Neural-network predictions for possibly hypothetical materials (not calculations)

At the ML-DFT-r2SCAN level, the (010) surface of BiNb3O9 (C2221) (from the bulk band edges) shows a VBM depth below vacuum of 7.58 eV.